Surrogate-model predictions

| Compound | Functional | Remark | Work of separation [J m⁻²] |
|---|---|---|---|
| P63/mmc Ti2AlC(0001) on Pm-3m PrB6(111) | estimated r2SCAN+rVV10 | - | 3.95 |
| rhombohedral AgScO₂(011̄2)/wurtzite-kesterite Ag₂ZnSiS₄(010) interface | estimated r2SCAN+rVV10 | - | 0.87 |
| hexagonal perovskite Ba₅Nb₄O₁₅(0001)/rhombohedral antimony telluride (0001) interface | estimated r2SCAN+rVV10 | - | 0.32 |
| rhombohedral KDyS₂(0001)/cubic silicon(111) interface | estimated r2SCAN+rVV10 | - | 0.45 |
| cubic lead telluride (111)/cubic barium stannate (110) interface | estimated r2SCAN+rVV10 | - | 0.49 |
| CsCl-type TbMg(111)/α-Li₂O(111) interface | estimated r2SCAN+rVV10 | this method failed a lab check: work of separation | 0.84 |
| tetragonal copper dialuminide (110)/cubic NbRuSb(110) interface | estimated r2SCAN+rVV10 | this method failed a lab check: work of separation | 2.72 |
| tetragonal tantalum phosphide (101)/tetragonal zirconium trialuminide (001) interface | estimated r2SCAN+rVV10 | - | 2.81 |
| P63/mmc Ti2AlC(0001) on P-1 Nb2Se9(010) | estimated r2SCAN+rVV10 | this method failed a lab check: work of separation | 3.63 |
| Pm-3m TiRu(111) on Fd-3m Si(110) | estimated r2SCAN+rVV10 | this method failed a lab check: work of separation | 4.47 |
| cubic HfRu(110)/L12 trinickel silicide (110) interface | estimated r2SCAN+rVV10 | - | 4.5 |
| Im-3m Nb(111) on P4/nmm LaSF(001) | estimated r2SCAN+rVV10 | this method failed a lab check: work of separation | 1.83 |
| Pnnm PtGe2(010) on Fdd2 Sr3P4(110) | estimated r2SCAN+rVV10 | this method failed a lab check: work of separation | 1.23 |
| cubic Laves phase NdPt₂(100)/cubic Ir₃Ge₇(100) interface | estimated r2SCAN+rVV10 | - | 2.82 |
| P6/mmm YSi2(11-20) on P4/mmm K2PdCl4(100) | estimated r2SCAN+rVV10 | this method failed a lab check: work of separation | 0.4 |
| P-6m2 LiPd(0001) on Cmcm Fe3Al2Si4(010) | estimated r2SCAN+rVV10 | - | 3.3 |
| orthorhombic palladium monogermanide (011)/rhombohedral nickel subsulfide (101̄1) interface | estimated r2SCAN+rVV10 | - | 1.34 |
| CuZn(110) deposited on yttrium orthosilicate (001) (X2 oxyorthosilicate type) | estimated r2SCAN+rVV10 | this method failed a lab check: a work of adhesion's change between two substrates | 0.87 |
| face-centered cubic gold(111)/monoclinic cobalt monogermanide (100) interface | estimated r2SCAN+rVV10 | - | 2.13 |
| cubic yttrium dodecaboride (110)/A15 tungsten(110) interface | estimated r2SCAN+rVV10 | - | 6.81 |
| hexagonal Ta₃AlC₂(0001)/trigonal hafnium disulfide (0001) interface | estimated r2SCAN+rVV10 | this method failed a lab check: work of separation | 1.77 |
| orthorhombic iridium monosilicide (010)/scheelite-type SrZnF₄(101) interface | estimated r2SCAN+rVV10 | this method failed a lab check: work of separation | 1.56 |
| orthorhombic calcium zirconate (010)/tetragonal Sr₃Ti₂O₇(001) interface | estimated r2SCAN+rVV10 | - | 2.53 |
| α-Ti₃SiC₂(101̄2)/body-centered cubic sodium(100) interface | estimated r2SCAN+rVV10 | - | 1.15 |
| cubic perovskite potassium magnesium hydride (100)/rhombohedral calcium cyanamide (112̄0) interface | estimated r2SCAN+rVV10 | - | 0.39 |
| orthorhombic germanium monosulfide (100)/hexagonal copper aluminum oxide (101̄0) interface | estimated r2SCAN+rVV10 | - | 0.41 |
| tetragonal tantalum phosphide (101)/face-centered cubic lead(100) interface | estimated r2SCAN+rVV10 | - | 1.65 |
| Cmce Ga(111) on P6/mmm YCu5(11-21) | estimated r2SCAN+rVV10 | - | 2.68 |
| P63mc GaN(10-10) on Immm Rb2PtS2(011) | estimated r2SCAN+rVV10 | - | 0.53 |
| Ru(0001) on KCl(001) (rock salt structure) | estimated r2SCAN+rVV10 | this method failed a lab check: a work of adhesion's change between two substrates | 0.49 |
| orthorhombic chromium monoboride (010)/perovskite Ti₃AlN(100) interface | estimated r2SCAN+rVV10 | - | 6.33 |
| P63/mmc MnSb(10-11) on P63/mmc Ti2AlC(0001) | estimated r2SCAN+rVV10 | - | 3.45 |